Formula	Space group	Method	Crystallographic density D_x [g/cm^3]
Y3ScSb4	P2/c, #13	ML-r²SCAN	5.76
YIr2B2C	I4/mmm, #139	ML-GGA-PBEsol	11.3